Source of all values: a machine-learned model estimating the named method's output, not calculations or measurements. Some random noise has been added.

The entry for a vacancy of S next to Br on S's site in 2H-MoS2 (P63/mmc) records the ML-estimated DFT-HSE06 pair binding energy for neutral pair from neutral constituents (positive = bound) as 1.0 eV.
Density functional theory with ML-estimated DFT-HSE06 puts the E_bind (neutral defects, energy cost of separating the pair) for an arsenic–platinum defect pair (As_Si–Pt_i) in alpha-quartz silica (P3221, #154) at 2.83 eV.
The short answer is that the ML-estimated r²SCAN+rVV10 relaxed work of separation for LaScO3 (100) covered first with chlorine impurities at 5.1e14 cm⁻² and then with Sr (001) (remark: this method failed a lab check: a work of adhesion's change between two substrates) is 1.01 J/m².
Estimated relaxed adhesion energy (work per area to split the interface, minimized over which surface keeps the impurity) for the Ta (110)/tetragonal zirconia-structured HfO2 (001) stack with 5.2e14 atoms/cm² of phosphorus between the layers (remark: not checked against measurements) (ML-estimated DFT-r2SCAN): 0.7 J/m².
Modelling a vacancy decorated with one Al on adjacent substitutional sites in diamond cubic Si with a single scandium interstitial attached with ML-estimated DFT-HSE06, one finds that the attachment energy (one extra neutral interstitial joining a neutral cluster, positive if bound) is about 2.7 eV.
For a system consisting of the interface between Pb (001) and Ti-terminated Ti2AlC (0001) containing 0.38 ML of boron (remark: not checked against measurements), the ML-estimated DFT-r2SCAN film-substrate work of separation (including relaxation, with the impurity remaining on the surface where it is more stable) is 2.1 J/m².
Method: ML-estimated DFT-HSE06; property: incremental binding energy (separate cluster and interstitial minus the combined complex, all neutral); structure: a single aluminum interstitial held at a single Sn3V defect in diamond cubic Si (Fd-3m); value: 3.3 eV.
For the segregation energy (negative when the best interface site is more stable than a site inside the semiconductor) of the zirconium interstitial at the interface of SiGe (100) with an overlayer of ScSi (remark: an idealized interface), ML-estimated DFT-r2SCAN yields about -2.18 eV.
Method: ML-estimated DFT-HSE06; property: pairing energy (> 0 is attractive) for neutral pair from neutral constituents; structure: the ruthenium–tantalum complex (Ruᵢ–Taᵢ) in zinc-blende Si₀.₅Ge₀.₅ (an ordered alloy); value: about 1.2 eV.
Here the binding energy of the complex for neutral defects (positive means attraction) for Cr on Al's site next to P on Al's site in theta-Al2O3 (C2/m) is given by ML-estimated DFT-HSE06 as about 0.64 eV.
According to ML-estimated DFT-r2SCAN, the interfacial segregation energy (energy at the preferred interface site, taking the semiconductor interior as zero) for a single aluminum interstitial at the interface of VIr3 on Si (111) (remark: an idealized interface) equals -2.5 eV.
Note on a defect pair of F at the Ge position and Sr at the Si position in zinc-blende Si0.5Ge0.5 (F-43m, long-range-ordered alloy): Eb (neutral pair from neutral constituents, positive means attraction) with ML-estimated DFT-HSE06 is 3.81 eV.
At the ML-estimated DFT-r2SCAN level, the bulk-to-interface segregation energy for the Ta_i defect at the boundary between Si (110) and a film of TaIr3 (relaxed from COD 1538001) (remark: an idealized interface) is -2.9 eV.
In this work, the dopant segregation energy (best interface site relative to the semiconductor interior, negative if the interface is preferred) for tantalum at an interstitial site sitting between the YGe (CrB type) film and the Si (110) surface (remark: an idealized interface) at the ML-estimated DFT-r2SCAN level is -2.6 eV.
